formula, space group, theory, ω_p [eV]
PtAu2Zn3, C2/c, ML-DFT (r2SCAN), 6.63
TiPtSn, P2_1/m, ML-DFT (r2SCAN), 1.57
Ti6CO2, I4_1/acd, ML-DFT (r2SCAN), 2.41
Zr5CrMn4, P4/mmm, ML-DFT (r2SCAN), 3.39